{"compound": "trigonal strontium dinitrate (Sr(NO₃)₂)", "space_group": "P312", "method": "ML-r2SCAN+U+rVV10", "ΔE_f [eV atom⁻¹]": -1.13}
{"compound": "amorphous Hf59Al41 oxynitride with 28% N", "method": "ML-r2SCAN+rVV10", "remark": "a learned potential made the glass", "per-atom formation energy [eV atom⁻¹]": -2.94}
{"compound": "monoclinic Fr₂Sn₃Po₅Pd", "space_group": "P2/c", "method": "ML-hybrid DFT (HSE06)", "predicted electronic band gap [eV]": 0.68}
{"compound": "YIr₂ contact to O-terminated diamond(111)", "method": "ML-DFT (r2SCAN)", "areal energy density of the interface [J/m2]": -3.05}
{"compound": "CaAs4", "space_group": "P41212", "method": "ML-hybrid DFT (HSE06)", "predicted electronic band gap [eV]": 1.55}
{"compound": "rhombohedral Ca₃Pd₂Pt₇", "space_group": "R3̄m", "method": "ML-DFT (r2SCAN)", "rigidity modulus [GPa]": 63}
{"compound": "cubic Ti₃In₃O", "space_group": "Fd3̄m", "system": "neutral Ti-site vacancy (VTi), at the Ti-rich extreme", "method": "ML-DFT (r2SCAN)", "defect formation energy [eV]": 0.95}
{"compound": "tetragonal CaLa₂O₂", "space_group": "I4/mmm", "system": "(110) slab", "method": "ML-DFT (r2SCAN)", "electron work function [eV]": 2.53}
{"compound": "tetragonal NpPS₄", "space_group": "I4₁/acd", "method": "ML-DFT (r2SCAN)", "bulk elastic modulus [GPa]": 37.9}
{"compound": "triclinic SnMg₈Ba₃S₁₂", "space_group": "P1", "system": "(1̄32) slab", "method": "ML-DFT (r2SCAN)", "E_surf [J/m2]": 0.49}
{"compound": "tetragonal Cs₁₆PoSe", "space_group": "P4/n", "method": "ML-DFT (r2SCAN)", "resistivity ρ at 300 K [micro-ohm cm]": 23.2}
{"compound": "tetragonal YAl₃In₃Sn₃", "space_group": "I4₁/acd", "method": "ML-DFT (r2SCAN)", "ΔE_f [eV atom⁻¹]": -0.10}
{"compound": "monoclinic LiIn₅Se₈", "space_group": "C2", "method": "ML-r2SCAN+rVV10", "predicted electronic band gap [eV]": 1.15}
{"compound": "monoclinic BaMgSiS₄", "space_group": "P2₁/m", "system": "V(S) migration, ion charge: -2, path: the easiest", "method": "ML-r2SCAN+rVV10 on a learned potential's paths", "migration barrier [eV]": 0.73}
{"compound": "Pm3̄m PrB₆(111) contact to Pm3̄m RbHgF₃(100)", "method": "ML-r2SCAN+rVV10 with HSE06 band edges", "remark": "this method failed a lab check; 4f levels left out", "n-type SBH [eV]": -0.13}
{"compound": "cubic Y₈As₇N", "space_group": "P4̄3m", "method": "ML-DFT (r2SCAN)", "remark": "without LO-TO splitting", "top zone-centre optical mode [1/cm]": 345}